Compound; Theory; Remark; Density [g/cm3]
Co70Ta18W12 amorphous alloy; ML-r²SCAN; a learned potential made the glass; 12.65
Fe50Hf34Mo7Zr9 amorphous alloy; ML-r²SCAN; a learned potential made the glass; 10.70
amorphous Sb52Zr28Y20 oxynitride with 50% N; ML-r2SCAN+rVV10; a learned potential made the glass; 5.72
a-In11Se79Si10; ML-r2SCAN+rVV10; a learned potential made the glass; 4.33